README: all listed values are machine-learned estimates of what the stated method would give and should not be cited as calculations or measurements. Some random noise has been added.

Modelling an interstitial Li atom held at a vacancy whose nearest neighbours include three B in diamond cubic Si (Fd-3m) with surrogate HSE06, one finds that the interstitial trapping energy (energy before capture minus energy after, neutral charge states throughout) is about 1.8 eV.
Within the surrogate HSE06 approximation, the binding energy (positive if they attract) (between neutral defects) for the Pt_i–H_Ge center in zincblende Si0.5Ge0.5 (alloy in an ordered configuration) takes the value about 4.27 eV.
Applied to an interstitial Sc atom in the interfacial region of amorphous Ta0.7Ga0.3O2.2/Si (100) (remark: an idealized interface; a learned potential made the glass), surrogate r²SCAN gives the segregation energy (energy change on moving the dopant from inside the semiconductor to its most stable interface site) as -4.0 eV.
In surrogate HSE06, the pair binding energy for neutral defects (isolated defects minus complex) associated with the carbon-hafnium pair (C_O–Hf_i) in wurtzite beryllium monoxide is 7.72 eV.
[surrogate HSE06] The association energy for neutral defects (isolated defects minus complex) for interstitial B next to interstitial S in diamond cubic Si (Fd-3m) is 2.2 eV.
At the surrogate r²SCAN+rVV10 level, the relaxed work of adhesion for CuAu (101) on TaC (001) with an amount of Zr equivalent to 1/3 ML where the two meet (remark: this method has passed no lab check, and failed one on pairs that react) is 3.0 J/m².
Next is Be on a host lattice site at the interface between Ag and Ge (110) (remark: an idealized interface), where surrogate r²SCAN puts the minimum segregation energy (interface minus semiconductor interior, at the most favourable site) at -0.2 eV.
The surrogate HSE06 result for the binding energy Eb (neutral pair from neutral constituents, energy released on pairing) of the Fe_i–As_Ge pair in diamond-cubic Ge is 0.5 eV.
The surrogate r²SCAN solute segregation energy (energy with the dopant at its preferred interface site less that with it in the semiconductor) for the H interstitial at the interface that SiGe (110) forms with WSi2 (remark: an idealized interface) is -1.4 eV.
Method: surrogate r²SCAN+rVV10; property: interfacial work of separation (both surfaces relaxed, impurity retained by the one that binds it more strongly); structure: the Ba (110)/Y-terminated YB2 (11-21) stack with 7.1 atoms/nm² of B between the layers (remark: this method has passed no lab check, and failed one on pairs that react); value: 1.2 J/m².
In the case of the Co-Al pair (Co_Ge–Al_i) in zinc blende SiGe (ordered alloy structure), the binding energy Eb (positive means attraction) for neutral defects from surrogate HSE06 is 2.9 eV.
For the binding energy (positive if they attract) (between neutral defects) of the complex formed by the silver interstitial and a tungsten substitutional in diamond-cubic Ge (Fd-3m, No. 227), surrogate HSE06 yields 1.5 eV.
The surrogate r²SCAN interface segregation energy for the amorphous La2O3/Ge (100) interface with one Au atom in an interstitial position (remark: an idealized interface; a learned potential made the glass) is -2.3 eV.
The table lists the surrogate HSE06 binding energy (positive if they attract) (between neutral defects) for a Pt_Ge-Sb_Ge pair in Ge as 1.37 eV.
For Ca on Si's site next to interstitial Al in zinc-blende SiGe (F-43m, an ordered alloy), the binding energy (positive if they attract) (between neutral defects) at the surrogate HSE06 level of theory is 2.9 eV.
As for interstitial Co next to interstitial Ta in HfSiO4 (I41/amd), the pairing energy (positive = bound) for neutral pair from neutral constituents with surrogate HSE06 comes out at 1.63 eV.
